Rb₂Si₄O₉ (No. 176) by ML-HSE06 => predicted band gap 6.6 eV
La₃Ta₂Nb₃O₁₇ (No. 147), at 300 K by ML-r²SCAN => isotopically pure lattice thermal conductivity 2.0 W/(m K)
Sr₂Cu₂Al (011̄2) surface (No. 166) by ML-r²SCAN => work function 2.8 eV
Be2NiMnAl2O8 (P21/m), (101) surface by an ML model of the study of adsorption in HSE06+D4 (starting from r2SCAN's structures) => adsorption energy of H by HSE06+D4 -2.0 eV